Estimates, from a fitted model

# ML-estimated bandgap [electronvolts]; ML-estimated Young's modulus [GPa]; ML-estimated zero-frequency dielectric constant
R-3m GaCdO2: 2.38, 128, 11.7
Ge0.23Pb0.77Se: 0.33, 56, 180
Ga3Cu2CsSe7: 1.63, 46.0, 10.3
Rb2BaBi2Se5: 1.05, 40.7, 28.1
La0.7Bi1.3S3: 1.11, 64, 50
RbFe0.9Ce0.1P2O7: 2.50, 96, 8.7
DySiAgSe4: 2.14, 53, 12.9
In0.96Ga0.04As: 0.44, 72, 15.1
Bi2Te2.56S0.44: 0.25, 48.7, 110
P63/mmc F2: 6.33, 8.7, 2.94
Be3Mn7K6Te13: 1.79, 28.0, 11.0
Cu2Te7As4: 0.65, 46.8, 48.0
CoTiS3: 0.37, 92, 28.5
Br2Cd0.99Cu0.01: 4.49, 25.8, 8.9
Y7Cl10: 0.96, 45.5, 9.6
AgBaAsSe3: 1.78, 40.3, 14.6
Cd0.71Zn0.29Te: 1.69, 44.1, 10.2
Al2SiO: 0.97, 138, 15.9
BaKCO3F: 6.29, 51, 11.7
Cs1.75Rb0.25ZrCl6: 4.72, 18.4, 7.3
HgZn2MgSe4: 1.93, 56, 10.5
Cu1.69Li0.31CdSnS4: 1.42, 61, 10.7
Pt0.9215Hf0.0485S2: 0.98, 82, 17.0
WCa2O5: 3.91, 141, 17.2
TlH3C2S3: 2.99, 15.8, 8.5
Rb0.4Cs3.6Co2Se5: 1.41, 20.0, 7.7
Zn4Ti6Ba3O19: 3.33, 167, 83
ZnW0.44Mo0.56O4: 3.47, 97, 11.2
In9SiAg5As6S9: 1.26, 52, 12.7
SnNiBaS4: 1.48, 55, 14.5
C2/m CaH2N2O5: 4.25, 34.1, 5.5
BaRbI3: 4.90, 15.9, 7.1